Task: estimate the ML-r2SCAN result for Cs3SiAu3Se6O26 in C2/c, #15.
Answer: hole mass 15.2 m_e

Q: What does ML-r2SCAN give for CaTaF7 in C2/m, #12?
A: The hole mass is 9.1 m_e.

Task: estimate the ML-r²SCAN+rVV10 result for CuLa2CsSeS3 in Cmcm, #63.
Answer: hole mass 2.35 m_e

Task: estimate the ML-r2SCAN result for VGaBi3Te3Rh3O22 in Pc, #7.
Answer: hole mass 5.0 m_e

Task: estimate the ML model of a calculation of effective masses (r²SCAN on HSE06's structure, without spin-orbit coupling) result for ScGdO3 in P63cm, #185.
Answer: mean hole mass 3.21 mₑ

Q: What does ML-r²SCAN+U give for CoMgTeO6 in P-1, #2?
A: The hole mass is 4.5 m_e.

Task: estimate the ML-r2SCAN result for W4Ta3Sc7O30 in P-1, #2.
Answer: hole mass 4.8 m_e

Task: estimate the ML-r²SCAN+rVV10 result for RbK2Bi in Fm-3m.
Answer: hole mass 1.42 m_e

Task: estimate the ML-r²SCAN+U result for VTi2ScO6 in R-3, #148.
Answer: hole mass 7.1 m_e

Q: What does ML-r²SCAN+rVV10 give for Sn2SeI2 in R-3m, #166?
A: The hole mass is 0.34 m_e.

Task: estimate the ML-r²SCAN+rVV10, averaged at 300 K result for CsMgScS3 in Cmcm.
Answer: mean hole mass 1.07 mₑ

Q: What does ML-r2SCAN give for Dy6HfZr2O15 in P21?
A: The hole mass is 4.3 m_e.

Task: estimate the ML-r²SCAN+U result for V3Sb(AsO4)4 in I4/mmm.
Answer: hole mass 5.1 m_e

Task: estimate the ML-r²SCAN+rVV10 result for W2SeS3 in Pm, #6.
Answer: hole mass 0.74 m_e

Q: What does ML-r²SCAN+rVV10 give for C7H8Mo2O2 in Cc, #9?
A: The hole mass is 15.1 m_e.

Task: estimate the ML-r²SCAN+rVV10 result for V2NbTiO9I in P4/n, #85.
Answer: hole mass 2.04 m_e

Q: What does ML-r²SCAN+rVV10 give for PbBa4Cl10 in R-3m, #166?
A: The hole mass is 3.8 m_e.

Q: What does ML-r2SCAN give for C13H13ClN2O3 in P21, #4?
A: The hole mass is 10.8 m_e.

Q: What does ML-r²SCAN+rVV10 give for ScYCs2Se4 in P2/m, #10?
A: The hole mass is 0.68 m_e.

Q: What does ML-r²SCAN, averaged at 300 K, over all directions give for ZnCd3S4 in I-42m, #121?
A: The mean hole mass is 0.89 mₑ.

Task: estimate the ML-r2SCAN result for ZnNaF5 in R-3, #148.
Answer: hole mass 6.6 m_e

Task: estimate the ML-r²SCAN+rVV10 result for C5H6Bi2O2S in P-1, #2.
Answer: hole mass 1.82 m_e

Task: estimate the ML-r²SCAN+U result for VPuSbO6 in P1, #1.
Answer: hole mass 4.9 m_e

Task: estimate the ML-r2SCAN result for AlMgTlCl6 in Imma, #74.
Answer: hole mass 3.6 m_e